# Predictions of a model fitted to DFT (not calculations)

When the (10-1) surface plane of WCu2O5 (C2/m) (from the bulk band edges) is calculated with ML-HSE06 hybrid DFT, the ionization potential is 7.9 eV.
When the (100) surface of InGe3N5 (P21/c) (from the bulk band edges) is calculated with ML-HSE06 hybrid DFT, the ionization potential is 6.5 eV.
When the (201) surface plane of SeO3 (selenium(VI) oxide) (C2/m) (from the bulk band edges) is calculated with ML-r2SCAN+rVV10, the ionization potential is 9.7 eV.
We ran ML-r2SCAN+U on the (114) surface of LaAcCuO4 (I4mm) (from the bulk band edges) and found that its ionization potential is 4.7 eV.